Estimates, from a fitted model

# ML-estimated volume per atom [Å³ per atom]; ML-estimated melting temperature T_m [K]; ML-estimated Debye temperature θ_D [kelvin]
NaFe2Cl3O10: 14.1, 634, 323
CuCI₄ [I4̄, no. 82]: 33, 502, 124
Ba2MnAs2HO9: 14.5, 1336, 316
Fe₁.₉Co₁.₁O₄: 10.5, 1737, 529
Ni₂₀Cu₃B₆: 9.7, 1395, 438
Pd₁₃Mg₉ [C2/c, no. 15]: 15.6, 1432, 300
Na6H4BI: 18.1, 839, 315
Tl₂Te₇Cl₆: 31, 582, 137
BrC₉F₃H₄O: 12.2, 451, 218
RbP₃Se₂F₁₂: 17.6, 403, 181
Mo₂₁Rb₅S₂₃: 22, 1377, 231
Cu₃ZnBrO₆Cl: 15.4, 871, 259
FeSmGe [P6₃/mmc, no. 194]: 19.3, 1593, 297
MgCu₃O₁₂Se₄: 13.2, 941, 331
Ag₅Cu₃As₄HO₁₆: 12.6, 958, 267
Ag₆GeWS₆.₄O₁.₆: 21, 967, 170